Estimates, from a fitted model

For each compound: ML-estimated coefficient of thermal conductivity [W m⁻¹ K⁻¹]; ML-estimated Debye temperature [kelvins]; ML-estimated heat of formation [eV/at.]; ML-estimated volume per atom [Å^3]
Al5Dy3O12 = 9.2 640 -3.7 10.8
Si0.88Ge0.12C = 123 1035 -0.32 10.5
Ag3In2YTe6 = 0.484 167 -0.54 30
Ce3Ni3BP7 = 2.85 387 -1.0 16.5
Ag3SbSe4 = 0.435 154 -0.15 26
NiMo2S4 = 3.20 375 -0.77 15.7
Ca0.4Ba0.6HClO = 1.66 261 -2.4 17.2
Cd2BaB2Sb4 = 1.81 186 -0.14 27
Na4K5B3O9 = 1.48 388 -2.2 14.1
Mg2Ge0.1Si0.9 = 4.71 565 -0.24 21
NaGdW2O8 = 2.93 326 -2.7 12.8
Tl5YSi2Se8 = 0.319 141 -0.73 28
Sc0.98Yb0.02BO3 = 20.5 705 -3.4 10.1
La3PrCd4O10 = 1.30 338 -2.6 15.3
In2Sr3P4 = 2.12 280 -1.0 27
Bi16Co2TlSe16 = 0.485 159 -0.28 28
EuMoO4 = 3.94 349 -2.8 13.9
BeSnP2 = 19.3 441 -0.28 19.7
ZrLi2SO6 = 3.14 567 -2.6 10.8
Sm2Ge2O7 = 2.56 439 -2.9 13.2
ZrCs2Br2Cl4 = 0.56 145 -2.2 33
CeNi4Sb12 = 7.2 264 -0.32 23
La0.45Ca0.55B6 = 37.3 905 -0.45 9.8
Cu2V3Se4 = 2.25 262 -0.64 17.2
CuCeP2 (P4/nmm, #129) = 5.9 334 -1.0 18.4
Tl2.7Na6.3SbTe6 = 0.404 142 -0.69 31
GaMn6As5 = 4.52 276 -0.33 17.8
Ru4LuP12 = 6.7 556 -0.66 15.0
NiSnPSb = 17.8 261 -0.26 20
PtRuSb6 = 2.61 237 -0.32 25
ZnSnP1.29As0.71 = 3.44 325 -0.29 23
CuCo2Se2 = 3.09 254 -0.26 16.0